Approximate values: calculated results with some random noise added.

Applied to monolayer Sb<sub>2</sub>Te<sub>3</sub> in contact with graphite (remark: this method failed a lab check: a barrier's change between two contacts, against spectra), approximate r2SCAN+rVV10 with HSE06 band edges gives the Schottky barrier Φ<sub>p</sub> as about 1.0 eV.
Checked the approximate r2SCAN with HSE06 band edges Schottky barrier Φ<sub>p</sub> for a Pt contact to InGaAs<sub>2</sub>(001) (remark: this method failed a lab check: a barrier's change between two contacts on one III–V crystal; this method failed a lab check: a barrier's change between two nitrides or other such compounds on Si or Ge) and got about 0.95 eV.
Approximate r2SCAN with HSE06 band edges | largely disordered Zn<sub>3</sub>Nb on amorphous Al<sub>2</sub>O<sub>3</sub> (remark: a learned potential made the glass; doubtful) | Schottky barrier Φ<sub>p</sub> | 4.35 eV
For reference, the approximate r2SCAN with HSE06 band edges Schottky barrier Φ<sub>p</sub> for CoRh on amorphous HfO<sub>2</sub> (remark: a learned potential made the glass; doubtful) is about 2.93 eV.
The Schottky barrier Φ<sub>p</sub> obtained with approximate r2SCAN with HSE06 band edges for Cr on AlP(001) (remark: this method failed a lab check: a barrier's change between two contacts on one III–V crystal; this method failed a lab check: a barrier's change between two nitrides or other such compounds on Si or Ge) is about 1.74 eV.
The approximate r2SCAN with HSE06 band edges result for the Schottky barrier Φ<sub>p</sub> of ZrRh3 on Ga2AsSb(001) (remark: this method failed its lab check) is 0.28 eV.
We consider SiO<sub>2</sub>(001) (I-42d) covered by tetragonal Mo<sub>2</sub>B(001) (remark: this method failed a lab check: a barrier's change between two metals on one substrate), for which the approximate r2SCAN+rVV10 with HSE06 band edges Schottky barrier Φ<sub>p</sub> is about 4.48 eV.
